Machine-learned estimates follow: all values approximate what the named method would give, and none is a calculation or measurement. Some random noise has been added.

The interstitial trapping energy obtained with ML-predicted HSE06 for N at an interstitial site trapped by a vacancy whose nearest neighbours include four P in Ge (remark: all defects neutral) is 1.8 eV.
Density functional theory with ML-predicted r2SCAN puts the dopant segregation energy (positive if the dopant prefers the semiconductor interior to every interface site) for a substitutional B atom sitting between the ZrNi2Si2 (relaxed from COD 1530965) film and the Si(001) surface (remark: an idealized interface) at about -0.4 eV.
As for the Al_i defect at the boundary between Si(110) and a film of NiSi2 (remark: an idealized interface), the energy of segregation (dopant at the optimal interface site minus dopant in the semiconductor) with ML-predicted r2SCAN comes out at -0.96 eV.
In this work, the relaxed work of separation (cost per unit area of detaching the film, with the impurity on the more favourable face) for the Cu(111)/rock salt-type LiF(110) junction incorporating 6.3e14 atoms/cm² of N (remark: not checked against measurements) at the ML-predicted r2SCAN level is 0.1 J/m2.
Here the pair binding energy for a pair of adjacent defects in α-quartz SiO2 comprising interstitial Hf and an interstitial Pt atom (remark: all defects neutral) is given by ML-predicted HSE06 as 3.72 eV.
Question: For the F interstitial in the first coordination shell of Re on the Ge sublattice in germanium, what is the binding energy (cost of moving the two defects far apart, all species neutral) in ML-predicted HSE06? Answer: 1.4 eV.
The ML-predicted HSE06 functional places the neutral complex binding energy for the nearest-neighbour pair of an interstitial Fe atom and Mo occupying one Ge site in Ge at 2.1 eV.
The ML-predicted r2SCAN number for the segregation energy (minimum dopant energy over interface sites minus its energy within the semiconductor) of an extra Pd atom between lattice sites at the boundary between SiGe(001) and a film of Zr5Ge3 (remark: an idealized interface) is -2.0 eV.
ML-predicted r2SCAN+rVV10 predicts the work of adhesion (energy per area to part the interface into relaxed surfaces, leaving the impurity where the energy is lower) for an interface holding 7.2 atoms of O per square nanometre between Ni(111) and rutile-type RuO2(100) (remark: this method has passed no lab check, and failed one on pairs that react) to be about 2.19 J/m².
Turning to the Cl_i defect at the Si(001) face beneath a layer of amorphous HfSiO4 (remark: an idealized interface; a learned potential made the glass), the ML-predicted r2SCAN segregation energy (best interface site versus semiconductor bulk, negative values favour pile-up) amounts to -4.5 eV.
In the case of an interstitial Hf atom at the junction of HfIr3 (relaxed from COD 1522740) and Si(111) (remark: an idealized interface), the interfacial dopant segregation energy from ML-predicted r2SCAN is about -2.7 eV.
For a film of RuAl(110) on B-ended ZrB2(0001) (aluminium diboride structure) with F at 3/4 monolayer coverage at the interface (remark: this method has passed no lab check, and failed one on pairs that react), the interfacial work of separation (both surfaces relaxed, impurity retained by the one that binds it more strongly) at the ML-predicted r2SCAN+rVV10 level of theory is 0.3 J/m².
